Surrogate-model predictions

crystal, symmetry, case, functional, result
GaAs, F-43m, "tungsten hopping via vacancies, zinc-blende, on Ga's site, paired with a vacancy of Ga, charge -2", ML-estimated r2SCAN, migration barrier 2.23 eV
InP, F-43m, "mobile interstitial Pd in the +1 charge state, zinc-blende", ML-estimated r2SCAN, activation energy for migration 0.45 eV
ZnS, -, "Ge(Zn) diffusing via V(Zn) in charge state -2, zinc-blende", ML-estimated r2SCAN, diffusion barrier 1.59 eV
AlN, P63mc, "Ni_int, q = +1, wurtzite", ML-estimated r2SCAN, kinetic barrier to long-range diffusion 1.01 eV
TiSi2, -, "Ni_Si with a neighbouring V_Si, C54", estimated r2SCAN, diffusion barrier 1.12 eV
SiGe, -, "interstitial Be [0], ordered zinc-blende", surrogate HSE06, migration energy 0.75 eV
α-Al2O3, -, "interstitial N atom, q = +1", ML-r2SCAN, energy barrier for diffusion (excluding formation) 2.1 eV
SiO2, P3221, "interstitial As diffusion, α-quartz, charge 0", ML-estimated r2SCAN, kinetic barrier to long-range diffusion 0.71 eV
TiO2, -, "interstitial Si atom with charge 0, anatase", ML-predicted r2SCAN, migration barrier 1.16 eV
wurtzite ZnO, -, mobile interstitial Ru with charge +1, estimated r2SCAN, kinetic barrier to long-range diffusion 1 eV
Y2O3, -, "Te_O with a neighbouring V_O with charge 0, bixbyite", surrogate r2SCAN, hopping barrier for long-range diffusion 2.65 eV
SiC, F-43m, "Ca_C + V_C complex in the +2 charge state, 3C", estimated r2SCAN, long-range migration barrier 5.5 eV